Estimates for ideal, clean interfaces

When NbN(10-11) [P-6m2] on top of SrPd2(110) [Fd-3m] is calculated with surrogate r2SCAN+rVV10, the ideal work of separation is 2.9 J m-2.
We ran surrogate r2SCAN+rVV10 on SrCuAs(10-10) [P63/mmc] on top of LiAlSi(110) [F-43m] and found that its ideal work of separation is 1.2 J m-2.
When La(0001) [P63/mmc] on top of TiTe2(0001) [P-3m1] is calculated with surrogate r2SCAN+rVV10, the ideal work of separation is 2.1 J m-2.
When Zr3O(0001) [R-3c] on top of LaOBr(001) [P4/nmm] is calculated with surrogate r2SCAN+rVV10 (remark: this method failed a lab check: work of separation), the ideal work of separation is 0.7 J m-2.
We ran surrogate r2SCAN+rVV10 on NbPd3(001) [I4/mmm] on top of NbIr3(100) [Pm-3m] and found that its ideal work of separation is 7 J m-2.
We ran surrogate r2SCAN+rVV10 on GaN(10−10) (wurtzite type) with a Sb(0001) overlayer (remark: this method failed its lab check) and found that its ideal work of separation is 0.6 J m-2.
We ran surrogate r2SCAN+rVV10 on YNi2(111) [Fd-3m] on top of CaSe(100) [Fm-3m] (remark: this method failed a lab check: work of separation) and found that its ideal work of separation is 1.3 J m-2.
When Sc2C(0001) [P-3m1] on top of Pd(100) [Fm-3m] is calculated with surrogate r2SCAN+rVV10, the ideal work of separation is 4.9 J m-2.
When Os(10-10) [P63/mmc] on top of SrGa4(112) [I4/mmm] is calculated with surrogate r2SCAN+rVV10, the ideal work of separation is 3.3 J m-2.
When YCu5(10-10) [P6/mmm] on top of NbP(101) [I41md] is calculated with surrogate r2SCAN+rVV10, the ideal work of separation is 3.3 J m-2.
When VB2(10-11) [P6/mmm] on top of Pa(110) [I4/mmm] is calculated with surrogate r2SCAN+rVV10, the ideal work of separation is 4 J m-2.
When ThSe(100) [Fm-3m] on top of Ti4O5(100) [I4/m] is calculated with surrogate r2SCAN+rVV10, the ideal work of separation is 1.6 J m-2.
When WP2(021) [Cmc21] on top of ZrH2(101) [I4/mmm] is calculated with surrogate r2SCAN+rVV10, the ideal work of separation is 2.4 J m-2.
We ran surrogate r2SCAN+rVV10 on WB2(0001) [P63/mmc] on top of MoTe2(0001) [P63/mmc] (remark: this method failed a lab check: work of separation) and found that its ideal work of separation is 1.8 J m-2.
We ran surrogate r2SCAN+rVV10 on Fm-3m Pt(100) on Pbam Bi2Al4O9(001) (remark: this method failed a lab check: work of separation) and found that its ideal work of separation is 1 J m-2.
We ran surrogate r2SCAN+rVV10 on HfS2(0001) [P-3m1] on top of Sr2Si(010) [Pnma] and found that its ideal work of separation is 1 J m-2.